- Fe1 Hf2 Mg1 N4 (space group Cmcm, orthorhombic): ML-HSE06 hybrid DFT predicted band gap 0.07 eV
- LuIr on amorphous Al2O3: ML-r2SCAN meta-GGA (remark: a learned potential made the glass; this method failed a lab check) effective work function (EWF) 3.66 eV
- β-Ga1.5Al0.5O3/β-AlGa0.5In0.5O3 on a (010) β-Al1.5In0.25Ga0.25O3 substrate: an ML model of a dielectric-dependent hybrid+SOC (remark: this method failed a lab check) valence band offset of β-Al0.5Ga1.5O3 with respect to β-AlIn0.5Ga0.5O3 0.07 eV
- Al0.125In0.875P/Al0.1875In0.8125As on a (001) GaAs substrate: ML-HSE06+SOC (remark: this method failed a lab check) valence band offset of In0.875Al0.125P with respect to In0.8125Al0.1875As -0.58 eV
- V2C contact on ZnO(10-10): ML-r2SCAN with HSE06 band edges (remark: this method failed a lab check) n-type Schottky barrier height -0.11 eV
- Ca2 Cu1 Pt4 Sn3 (space group P-4m2, tetragonal), (001)-oriented surface: ML-r2SCAN meta-GGA surface energy per unit area 1.00 J/m2
- V3(SO4)2(OH)5·2H2O (space group P1, triclinic): ML-r2SCAN+U+rVV10 and HSE06 static relative permittivity 7.1
- 1L ZrS2 contacted by IrTe2: ML-r2SCAN+rVV10 ideal work of separation (unrelaxed) 0.28 J/m2